- interface of InP with InGaAs (In fraction 0.25) (substrate: GaAs(001)): ML-HSE06+SOC (remark: this method failed a lab check) band offset CBM(In0.25Ga0.75As) − CBM(InP) -0.1 eV
- interface of AlGaN (Al fraction 0.875) with In0.125Al0.3125Ga0.5625N (substrate: GaN(0001)): ML-HSE06+SOC (remark: this method failed a lab check) band offset CBM(In0.125Al0.3125Ga0.5625N) − CBM(Al0.875Ga0.125N) -1.1 eV
- InAs0.5P0.5/InAs0.0625P0.9375 on In0.3125Al0.6875P(110): ML-HSE06+SOC (remark: this method failed a lab check) band offset CBM(InAs0.0625P0.9375) − CBM(InAs0.5P0.5) 0.2 eV
- interface of ZnCdSe (Zn fraction 0.125) with Hg0.5625Zn0.25Mg0.1875S (substrate: Zn0.25Cd0.75Se(001)): ML-HSE06+SOC (remark: this method failed a lab check) band offset CBM(Hg0.5625Zn0.25Mg0.1875S) − CBM(Zn0.125Cd0.875Se) -0.3 eV
- In0.375Ga0.625As0.4375Sb0.5625/In0.1875Ga0.8125Sb on InP(001): ML-HSE06+SOC (remark: this method failed a lab check) band offset CBM(In0.1875Ga0.8125Sb) − CBM(In0.375Ga0.625As0.4375Sb0.5625) 0.4 eV
- interface of InP with AlAs (substrate: InP(110)): ML-HSE06+SOC (remark: this method failed a lab check) band offset CBM(AlAs) − CBM(InP) 0.4 eV
- interface of InGaAs (In fraction 0.4375) with ZnSTe (Te fraction 0.375) (substrate: InP(001)): ML-HSE06+SOC (remark: this method failed a lab check) band offset CBM(ZnS0.625Te0.375) − CBM(In0.4375Ga0.5625As) 0.7 eV
- Hg0.5625Zn0.125Mg0.3125Se0.625Te0.375/InAs0.875Sb0.125 on In0.0625Ga0.9375Sb(001): ML-HSE06+SOC (remark: this method failed a lab check) band offset CBM(InAs0.875Sb0.125) − CBM(Hg0.5625Zn0.125Mg0.3125Se0.625Te0.375) -0.3 eV
- interface of In0.9375Al0.0625As0.5625P0.4375 with InAsP (P fraction 0.875) (substrate: GaSb(001)): ML-HSE06+SOC (remark: this method failed a lab check) band offset CBM(InAs0.125P0.875) − CBM(In0.9375Al0.0625As0.5625P0.4375) 0.1 eV
- interface of MgZnO (Mg fraction 0.0625) with AlGaN (Al fraction 0.0625) (substrate: Al0.0625Ga0.9375N(0001)): ML-HSE06+SOC (remark: this method failed a lab check) band offset CBM(Al0.0625Ga0.9375N) − CBM(Mg0.0625Zn0.9375O) 0.3 eV
- In0.25Ga0.75As0.875Sb0.125/Al0.5625Ga0.4375As0.4375Sb0.5625 on InP(001): ML-HSE06+SOC (remark: this method failed a lab check) band offset CBM(Al0.5625Ga0.4375As0.4375Sb0.5625) − CBM(In0.25Ga0.75As0.875Sb0.125) 0.9 eV
- interface of InAlP (In fraction 0.75) with Al0.625Ga0.375As0.9375Sb0.0625 (substrate: GaAs(001)): ML-HSE06+SOC (remark: this method failed a lab check) band offset CBM(Al0.625Ga0.375As0.9375Sb0.0625) − CBM(In0.75Al0.25P) 0.1 eV
- interface of SiGe (Ge fraction 0.75) with SiGe (Ge fraction 0.96875) (substrate: GaAs(110)): ML-HSE06+SOC (remark: this method failed a lab check) band offset CBM(Si0.03125Ge0.96875) − CBM(Si0.25Ge0.75) 0.0 eV
- interface of GaAsSb (Sb fraction 0.75) with InGaAs (In fraction 0.375) (substrate: GaAs(001)): ML-HSE06+SOC (remark: this method failed a lab check) band offset CBM(In0.375Ga0.625As) − CBM(GaAs0.25Sb0.75) -0.5 eV
- interface of In0.375Al0.625As0.6875Sb0.3125 with MgS (substrate: GaAs(001)): ML-HSE06+SOC (remark: this method failed a lab check) band offset CBM(MgS) − CBM(In0.375Al0.625As0.6875Sb0.3125) 0.3 eV
- interface of SiSn (Sn fraction 0.03125) with SiGe (Ge fraction 0.3125) (substrate: Si0.75Ge0.25(001)): ML-HSE06+SOC (remark: this method failed a lab check) band offset CBM(Si0.6875Ge0.3125) − CBM(Si0.96875Sn0.03125) 0.2 eV